Predictions of a model fitted to DFT for materials that may not exist

Q: What does ML-r2SCAN meta-GGA give for Mn<sub>3</sub>Mg<sub>2</sub>SeS<sub>4</sub> [I-4m2] (remark: without LO-TO splitting)?
A: The maximum zone-center phonon frequency (no LO-TO splitting) is 343 cm^-1.

Task: estimate the ML-r2SCAN meta-GGA result for Li2AgTaTe4 [P-42m] (remark: without LO-TO splitting).
Answer: maximum zone-center phonon frequency (no LO-TO splitting) 320 cm^-1

Q: What does ML-r2SCAN meta-GGA give for intermetallic Hf<sub>4</sub>InNi<sub>18</sub>Sn [P-1] (remark: without LO-TO splitting)?
A: The maximum zone-center phonon frequency (no LO-TO splitting) is 307 cm^-1.

Q: What does ML-r2SCAN+rVV10 give for KHoS<sub>2</sub> (potassium holmium sulfide) [R-3m] (remark: without LO-TO splitting)?
A: The maximum zone-center phonon frequency (no LO-TO splitting) is 279 cm^-1.

Q: What does ML-r2SCAN+U+rVV10 give for Fe<sub>2</sub>(C<sub>2</sub>Te<sub>4</sub>)(HPTe<sub>4</sub>)<sub>2</sub>·2H<sub>2</sub>O [P-1] (remark: without LO-TO splitting)?
A: The maximum zone-center phonon frequency (no LO-TO splitting) is 3055 cm^-1.

Q: What does ML-r2SCANh give for La5Y6Al5O24 [Ia-3d] (remark: without LO-TO splitting)?
A: The maximum zone-center phonon frequency (no LO-TO splitting) is 793 cm^-1.

Q: What does ML-r2SCAN+rVV10 give for SnGaS<sub>3</sub> (tin gallium sulfide) [P2<sub>1</sub>/m] (remark: without LO-TO splitting)?
A: The maximum zone-center phonon frequency (no LO-TO splitting) is 368 cm^-1.

Task: estimate the ML-r2SCAN meta-GGA result for K<sub>2</sub>NiS<sub>2</sub> (potassium nickel sulfide) [Immm] (remark: without LO-TO splitting).
Answer: maximum zone-center phonon frequency (no LO-TO splitting) 345 cm^-1

Q: What does ML-r2SCAN+U give for CoZnPb<sub>2</sub>Ge<sub>2</sub>O<sub>8</sub> [P3] (remark: without LO-TO splitting)?
A: The maximum zone-center phonon frequency (no LO-TO splitting) is 828 cm^-1.

Task: estimate the ML-PBE0 result for AlScTeO<sub>6</sub> [P4<sub>2</sub>nm] (remark: without LO-TO splitting).
Answer: maximum zone-center phonon frequency (no LO-TO splitting) 819 cm^-1

Task: estimate the ML-r2SCAN meta-GGA result for TiSnO4 [Cmm2] (remark: without LO-TO splitting).
Answer: maximum zone-center phonon frequency (no LO-TO splitting) 792 cm^-1

Task: estimate the ML-r2SCAN meta-GGA result for SrCa<sub>3</sub>F<sub>8</sub> (strontium calcium fluoride) [Pm-3m] (remark: without LO-TO splitting).
Answer: maximum zone-center phonon frequency (no LO-TO splitting) 385 cm^-1

Q: What does ML-r2SCANh give for CaMg<sub>2</sub>N<sub>2</sub> (calcium magnesium nitride) [P-3m1] (remark: without LO-TO splitting)?
A: The maximum zone-center phonon frequency (no LO-TO splitting) is 534 cm^-1.

Q: What does ML-HSE06 hybrid DFT give for SnZr<sub>3</sub>O<sub>8</sub> (tin zirconium oxide) [I-42m] (remark: without LO-TO splitting)?
A: The maximum zone-center phonon frequency (no LO-TO splitting) is 724 cm^-1.

Task: estimate the ML-r2SCAN meta-GGA result for CaInSi (calcium indium silicide) [P3m1] (remark: without LO-TO splitting).
Answer: maximum zone-center phonon frequency (no LO-TO splitting) 312 cm^-1

Q: What does ML-r2SCAN meta-GGA give for Sn<sub>2</sub>Se (tin selenide) [Pnma] (remark: without LO-TO splitting)?
A: The maximum zone-center phonon frequency (no LO-TO splitting) is 177 cm^-1.